Estimated by a model fitted to DFT

[ML-estimated r²SCAN+rVV10] film of cubic Pb (111) on hexagonal YbSi₂ (112̄1): work per unit area to separate the interface into two free surfaces = 1.15 J/m²
[ML-estimated r²SCAN+rVV10] film of cubic InSb (110) on cubic IrSb₃ (110): work per unit area to separate the interface into two free surfaces = 1.3 J/m²
[ML-estimated r²SCAN+rVV10] film of hexagonal WC (101̄0) on hexagonal Mg (101̄0): work per unit area to separate the interface into two free surfaces = 2.51 J/m²
[ML-estimated r²SCAN+rVV10] film of cubic Ti₃AlC (110) on cubic PbSe (100) (remark: this method failed a lab check: work of separation): work per unit area to separate the interface into two free surfaces = 2.85 J/m²
[ML-estimated r²SCAN+rVV10] film of tetragonal TaNi₂ (001) on orthorhombic FeAl₆ (100): work per unit area to separate the interface into two free surfaces = 4.24 J/m²
[ML-estimated r²SCAN+rVV10] Na(110) on BaO-ended BaTiO3(001) (cubic perovskite structure) (remark: this method failed a lab check: a work of adhesion's change between two substrates): reversible work per unit area to separate the interface into two free surfaces = 0.35 J/m²
[ML-estimated r²SCAN+rVV10] film of orthorhombic Ta₅B₆ (010) on tetragonal TiAlN₂ (001) [rock salt (100)]: work per unit area to separate the interface into two free surfaces = 3.37 J/m²
[ML-estimated r²SCAN+rVV10] P6/mmm LaCu2(10-10) on P63/mmc NiAs(10-10): work per unit area to separate the interface into two free surfaces = 2.72 J/m²
[ML-estimated r²SCAN+rVV10] Rh (111) in contact with SiC (101̄0) (4H type) (remark: this method failed its lab check): reversible work per unit area to separate the interface into two free surfaces = 3.79 J/m²
[ML-estimated r²SCAN+rVV10] R-3 Mo3Te4(10-11) on Cmmm Nb5B6(010): work per unit area to separate the interface into two free surfaces = 2.55 J/m²
[ML-estimated r²SCAN+rVV10] film of cubic Cu₃Au (111) on tetragonal BaTe₃ (100) (remark: this method failed a lab check: work of separation): work per unit area to separate the interface into two free surfaces = 1.31 J/m²
[ML-estimated r²SCAN+rVV10] film of cubic HoMg (100) on tetragonal TaBO₄ (110) (remark: this method failed a lab check: work of separation): work per unit area to separate the interface into two free surfaces = 2.34 J/m²
[ML-estimated r²SCAN+rVV10] film of tetragonal ZrSiS (001) on hexagonal MoS₂ (0001) (remark: this method failed a lab check: work of separation): work per unit area to separate the interface into two free surfaces = 0.32 J/m²
[ML-estimated r²SCAN+rVV10] RuAl (110) in contact with SiC (112̄0) (4H type) (remark: this method failed its lab check): reversible work per unit area to separate the interface into two free surfaces = 3.56 J/m²
[ML-estimated r²SCAN+rVV10] Fm-3m NbN(100) on Pm-3m Mg3NF3(100) (remark: this method failed a lab check: work of separation): work per unit area to separate the interface into two free surfaces = 0.82 J/m²
[ML-estimated r²SCAN+rVV10] film of orthorhombic HfSi (001) on orthorhombic InVO₄ (010) (remark: this method failed a lab check: work of separation): work per unit area to separate the interface into two free surfaces = 1.85 J/m²
[ML-estimated r²SCAN+rVV10] Fm-3m Ir2P(100) on Pm-3m RbGeI3(100) (remark: this method failed a lab check: work of separation): work per unit area to separate the interface into two free surfaces = 1.5 J/m²
[ML-estimated r²SCAN+rVV10] Pm-3n Mo3Ge(100) on Pm-3n V3Ge(100): work per unit area to separate the interface into two free surfaces = 4.93 J/m²
[ML-estimated r²SCAN+rVV10] film of cubic LaPd₃ (110) on rhombohedral PdCoO₂ (011̄2): work per unit area to separate the interface into two free surfaces = 2.65 J/m²
[ML-estimated r²SCAN+rVV10] Ce(111) on PtCoO2(01−12) (delafossite structure) (remark: this method has passed no lab check, and failed one on pairs that react): reversible work per unit area to separate the interface into two free surfaces = 3.58 J/m²
[ML-estimated r²SCAN+rVV10] Pmmn CuTe(001) on P42/nmc Nb4O5(201): work per unit area to separate the interface into two free surfaces = 0.84 J/m²
[ML-estimated r²SCAN+rVV10] Al(001) on B-ended ScB2(0001) (aluminium diboride structure) (remark: this method has passed no lab check, and failed one on pairs that react): reversible work per unit area to separate the interface into two free surfaces = 3.94 J/m²
[ML-estimated r²SCAN+rVV10] film of orthorhombic Hf₃AlN (001) on cubic LiZn (111): work per unit area to separate the interface into two free surfaces = 2.17 J/m²
[ML-estimated r²SCAN+rVV10] film of tetragonal MnPt (001) on orthorhombic RuB₂ (110): work per unit area to separate the interface into two free surfaces = 3.81 J/m²
[ML-estimated r²SCAN+rVV10] Cmmm Nb5B6(010) on P6/mmm TaB2(10-11): work per unit area to separate the interface into two free surfaces = 4 J/m²
[ML-estimated r²SCAN+rVV10] Pd(001) on Nb2C(01−12) (anti-CdI2 structure) (remark: this method has passed no lab check, and failed one on pairs that react): reversible work per unit area to separate the interface into two free surfaces = 4.17 J/m²
[ML-estimated r²SCAN+rVV10] film of cubic PdGa (100) on cubic Na (100): work per unit area to separate the interface into two free surfaces = 1.29 J/m²
[ML-estimated r²SCAN+rVV10] P42/mnm NiF2(101) on C2/c CaAl4O7(100): work per unit area to separate the interface into two free surfaces = 1.15 J/m²
[ML-estimated r²SCAN+rVV10] film of orthorhombic YScO₃ (110) on orthorhombic LaRhO₃ (110): work per unit area to separate the interface into two free surfaces = 2.05 J/m²
[ML-estimated r²SCAN+rVV10] R-3 ZnPdF6(0001) on Fm-3m Rb2O(111): work per unit area to separate the interface into two free surfaces = 1.7 J/m²
[ML-estimated r²SCAN+rVV10] film of tetragonal Hf₃Ge₂ (111) on trigonal CaZn₂P₂ (101̄1) (remark: this method failed a lab check: work of separation): work per unit area to separate the interface into two free surfaces = 1.84 J/m²
[ML-estimated r²SCAN+rVV10] P-6m2 MoP(0001) on R-3 ZnPtF6(01-12) (remark: this method failed a lab check: work of separation): work per unit area to separate the interface into two free surfaces = 3.44 J/m²